According to ML-HSE06, the (310) surface of Y3ScO6 [Cmc21] (from the bulk band edges) has an ionization potential of 6.10 eV. According to ML-HSE06, In substituting for Cd (In<sub>Cd</sub>) in Ag<sub>2</sub>CdS<sub>4</sub>Sn [I-42m, tetragonal] (remark: further charges may be stable) has a (+1/0) thermodynamic transition level above the valence band edge of 1.28 eV. At the ML-HSE06 + SOC level, the AlGaSb (87.5% Al)/InAs heterojunction on AlAs<sub>0.125</sub>Sb<sub>0.875</sub>(001) (remark: this method failed a lab check) shows a valence band offset E<sub>v</sub>(Al<sub>0.875</sub>Ga<sub>0.125</sub>Sb) − E<sub>v</sub>(InAs) of 0.25 eV. At the ML-r²SCAN with HSE06 band edges level, a Mg antisite on the P site (Mg<sub>P</sub>) in Mg<sub>3</sub>Na<sub>2</sub>P<sub>4</sub> [P4/nmm, tetragonal] (remark: further charges may be stable) shows an acceptor ionization energy (0/-1) of 1.01 eV. According to ML-r²SCAN, glassy Ge<sub>20</sub>Sb<sub>27</sub>Te<sub>44</sub>Se<sub>9</sub> (remark: a learned potential made the glass) has a dielectric constant κ (static) of 39.6. At the ML-r²SCAN level, CaMg<sub>3</sub>S<sub>4</sub> [P4/mmm, tetragonal] shows an average linear thermal expansivity at T = 300 K of 17.0 ppm/°C. According to ML-HSE06, a F monovacancy (V<sub>F</sub>) in BaF<sub>2</sub>O<sub>7</sub>Si<sub>2</sub>Y<sub>2</sub> [P-1, triclinic] (remark: further charges may be stable) has a (+1/0) thermodynamic transition level above the valence band edge of 5.52 eV. At the ML-r²SCAN with HSE06 band edges level, Zr<sub>2</sub>Si on top of InP (100) (remark: this method failed a lab check) shows an n-SBH of 0.35 eV. At the ML model of a dielectric-dependent hybrid + SOC level, the β-Ga<sub>2</sub>O<sub>3</sub>/β-(Al<sub>0.75</sub>In<sub>0.25</sub>)<sub>2</sub>O<sub>3</sub> heterojunction on β-Al<sub>0.5</sub>In<sub>0.5</sub>GaO<sub>3</sub>(001) (remark: this method failed a lab check) shows a conduction band offset E<sub>c</sub>(β-Al<sub>1.5</sub>In<sub>0.5</sub>O<sub>3</sub>) − E<sub>c</sub>(β-Ga<sub>2</sub>O<sub>3</sub>) of 0.86 eV. According to ML-r²SCAN+rVV10, Bi<sub>2</sub>La<sub>4</sub>N<sub>2</sub>Se [C2/m, monoclinic] has a predicted energy band gap of 0.00 eV. At the ML-r²SCAN+U level, CoHO<sub>4</sub>Rh [Imma, orthorhombic] shows a shear elastic modulus of 68 GPa. At the ML-r²SCAN level, TiGe<sub>2</sub> on top of CdZnTe<sub>2</sub> (110) shows an interfacial energy γ of 1.01 J/m2. At the ML-r²SCAN+U level, Bi<sub>4</sub>Cu<sub>6</sub>O<sub>19</sub> [R3, rhombohedral] shows a predicted energy band gap of 0.04 eV. At the ML-RPBE level, a (102)-oriented surface of SSn<sub>4</sub> [P-42<sub>1</sub>c, tetragonal] shows a vacuum work function of 4.16 eV. At the ML-HSE06 level, AsBrSr<sub>4</sub>Te<sub>2</sub> [I4/mmm, tetragonal] shows a predicted energy band gap of 1.93 eV. According to ML-r²SCAN, glassy Al<sub>55</sub>P<sub>45</sub> (remark: a learned potential made the glass) has a formation energy per atom (E<sub>form</sub>) of -0.47 eV/atom.